A fitted model's guesses for known or invented materials:

NdCsSe$_{2}$ (R$\bar{3}$m); ML-r2SCAN+rVV10; conduction-band effective mass 0.49 mₑ
IrRb$_{3}$H$_{6}$ (Fm$\bar{3}$m); ML-r2SCAN; conduction-band effective mass 0.67 mₑ
Mo$_{2}$TiB$_{2}$ (P4/mbm); ML-r2SCAN; incompressibility 282 GPa
NiTa$_{2}$C (P6$_{3}$/mmc), interchange of one Ni atom and one Ta atom, charge: 0; ML-r2SCAN; defect formation energy E$_{form}$ of a closely spaced antisite pair 2.99 eV
CaAu5 on Ga2AsSb(001); ML-r2SCAN; interfacial energy 0.12 J/m^2
Rh$_{3}$Sc$_{2}$La$_{3}$ (Immm); ML-r2SCAN; shear modulus of elasticity 21.6 GPa
orthorhombic MoO$_{3}$(100) covered by orthorhombic SrNbO$_{3}$(010); ML-r2SCAN+rVV10 with HSE06 band edges (remark: this method failed a lab check); Schottky barrier height for electrons 0.31 eV
ordered Hg$_{0.25}$Cd$_{0.75}$S (P$\bar{4}$3m), Mg interstitial (Mg$_{\mathrm{i}}$); an ML model of the study of a defect (r2SCAN+rVV10, against HSE06's band edges) (remark: further charges may be stable); defect formation energy (DFE) with E$_{F}$ at the center of the band gap, under defect-favoring growth conditions 1.04 eV
Nb (Im-3m), dilute Mg solute; ML-r2SCAN; impurity solution energy relative to its pure element 0.73 eV
orthorhombic SrBi$_{2}$Ta$_{2}$O$_{9}$(100) deposited on 1:2 ordered perovskite Ba$_{3}$MgNb$_{2}$O$_{9}$(10$\bar{1}$2), lattice match 2; ML-r2SCAN+rVV10 (remark: this method failed a lab check); work per unit area to separate the interface into two free surfaces 1.76 J/m^2
ZnSe(001) contacted by AuCu$_{3}$; ML-r2SCAN with HSE06 band edges (remark: this method failed a lab check); Schottky barrier height for electrons 1.15 eV
Na$_{6}$BrCl$_{5}$ (C2/m); ML-r2SCAN+rVV10; hole effective mass 3.05 mₑ